Learned estimates of DFT results for materials that may not exist (not first-principles results)

With ML-r2SCAN with HSE06's shift, we obtain for a-(Ta₂O₅)₀.₅₂(WO₃)₀.₄₂₅(Sc₂O₃)₀.₀₅₅ (remark: a learned potential made the glass; this method failed a lab check) a refractive index at 633 nm of 2.03.
With ML-r2SCAN meta-GGA, we obtain for Mn₆SbO₁₂ (space group R3̄) an energy advantage of parallel spin alignment over the best alternative arrangement of -4 meV per magnetic atom.